Machine-learning estimates for known or invented materials.

ML-r2SCAN+rVV10 predicts that a Cu (110) contact to SnSe monolayer has an unrelaxed W_sep of 1.56 J m-2. ML-r2SCAN+rVV10 gives a Pt3Sn (111) contact to SnSe monolayer an unrelaxed W_sep of 1.59 J m-2. ML-r2SCAN+rVV10 gives a Sc (0001) contact to h-BN monolayer an unrelaxed W_sep of 1.52 J m-2. ML-r2SCAN+rVV10 gives a Mg (0001) contact to α-In2Se3 monolayer (octahedral In down) an unrelaxed W_sep of 3.43 J m-2.